A fitted model's guesses:

| Compound | Space group | Case | Functional | Remark | Result |
|---|---|---|---|---|---|
| Ta2O3 | P4/m | - | ML-r2SCAN | - | shear modulus of elasticity 108 GPa |
| Fe–Al–B–C glass (56 at.% Fe, 11 at.% Al, 23 at.% B and 10 at.% C) | - | - | ML-r2SCAN | a learned potential made the glass | density (d) 6.37 g/cm^3 |
| film of V (110) on wurtzite-type ZnO (101̄0) | - | - | ML-r2SCAN+rVV10 with HSE06 band edges | - | Schottky barrier to the conduction band -0.29 eV |
| Zr₅Ti₄Nb₅Al₂ | No. 12 | - | ML-r2SCAN | - | heat of formation -0.07 eV atom⁻¹ |
| ordered Sr₀.₅Ca₁.₅Ga | No. 65 | - | ML-r2SCAN | - | shear modulus of elasticity 17.2 GPa |
| Mn₃CuIn₃Ge₂ | No. 189 | - | ML-r2SCAN | - | B_0 75 GPa |
| TaGe₂ contact on GaAs (110) | - | - | ML-r2SCAN | - | interfacial energy γ 1.15 J/m² |
| BaSnO3/Sr0.5Pb0.5HfO3 on BiAlO3(001) | - | - | an ML model of a dielectric-dependent hybrid with spin–orbit coupling | this method failed a lab check | conduction band offset (Sr₀.₅Pb₀.₅HfO₃ relative to BaSnO₃) 1.63 eV |
| Fm-3m SrSe(100) on I-42m Cu2CdSiTe4(001) | - | - | ML-r2SCAN+rVV10 | this method failed a lab check | ideal work of separation 0.63 J/m² |
| Ag₄SeO₄ | No. 121 | - | ML-r2SCAN | - | shear modulus of elasticity 9.1 GPa |
| amorphous Na–Al–H (54 at.% Na, 36 at.% Al and 10 at.% H, ρ = 2.595 g/cm³) | - | - | ML-r2SCAN+rVV10 | a learned potential made the glass | Young's modulus E 54 GPa |
| amorphous Si45Fe28Ti27 oxide | - | - | ML-r2SCAN with HSE06's shift | a learned potential made the glass; this method failed a lab check | predicted optical band gap E_g from the Tauc plot 4.42 eV |
| TiIn₁₃Ga₉Sn₃ | No. 63 | (111) slab | ML-r2SCAN | - | E_vac − E_F 4.06 eV |
| monolayer PtS2 on Cu(111) | - | - | ML-r2SCAN+rVV10 | - | work per unit area to rigidly separate the interface 1.34 J/m² |
| strontium dialuminate (SrAl₄O₇) | No. 62 | - | ML-HSE06 | - | high-frequency dielectric constant 2.62 |
| TaBeB | I41md | (100) surface | an ML model of the study of adsorption in HSE06 (starting from r2SCAN's structures) | - | O adsorption energy (HSE06) -2.41 eV |
| SmTlO₂ | No. 14 | (010) slab, from the bulk band edges | ML-HSE06 | 4f levels left out | ionization potential 5.05 eV |
| amorphous Mg51Zn49 oxide | - | - | ML-r2SCAN | a learned potential made the glass | static dielectric constant ε_0 10.8 |
| Mo₃N₂ | No. 12 | - | ML-r2SCAN | - | B_0 336 GPa |
| TaNi9In2 | P4/mmm | - | ML-r2SCAN | - | B_0 194 GPa |
| ordered Y₃PTe₁.₅Se₀.₅ | No. 12 | - | ML-r2SCAN+rVV10 | - | shear modulus of elasticity 47.9 GPa |
| amorphous In–Se (27 at.% In and 73 at.% Se) | - | - | ML-r2SCAN | a learned potential made the glass | static dielectric constant ε_0 17.1 |
| film of Sb (0001) on bixbyite-type Sc₂O₃ (110) | - | - | ML-r2SCAN+rVV10 | this method failed a lab check | ideal work of separation 0.42 J/m² |
| FeCa3Ge4P8 | Cc | - | ML-HSEsol | - | static dielectric constant κ 17.8 |